Machine-learning estimates, not calculations

- D03 Fe3Al(110)/orthorhombic BaTiO3(010): ML-predicted r2SCAN+rVV10 (remark: this method failed a lab check: work of separation) work of separation per unit area 1.8 J m-2
- P6/mmm ZrB2(10-11) on P4/mbm Nb3B2(110): ML-predicted r2SCAN+rVV10 work of separation per unit area 4.5 J m-2
- P4/mmm TiAlN2(001) [rock salt (100)] on Fm-3m BaS(100): ML-predicted r2SCAN+rVV10 (remark: this method failed a lab check: work of separation) work of separation per unit area 0.76 J m-2
- fcc Cu(110)/cubic K2SnCl6(110): ML-predicted r2SCAN+rVV10 (remark: this method failed a lab check: work of separation) work of separation per unit area 1.01 J m-2